Surrogate-model predictions

formula; functional; work of separation [J/m2]
C(100) (Fd-3m)/RbAlF4(001) (P4/mbm) interface; ML-estimated r2SCAN+rVV10; 0.23